Machine-learning estimates, not calculations

At the ML-predicted r2SCAN+rVV10 level, Ti3Se4(10-10) on top of DyH2(111) shows a work of separation (WoS) of 1.42 J/m2.
At the ML-predicted r2SCAN+rVV10 level, a Li(110) coating on anti-anatase-type Mo2N(001) (remark: this method has passed no lab check, and failed one on pairs that react) shows an interfacial cleavage energy of 2.29 J/m2.